Estimates from a network trained on simulations (not simulated directly)

When Mg5Al9Fe14Au2 (Pm) is calculated with ML-r²SCAN, the real permittivity ε′ at 633 nm is -2.3. We ran ML-r²SCAN on TiRePt (P-62m) and found that its real permittivity ε′ at 633 nm is 11.9.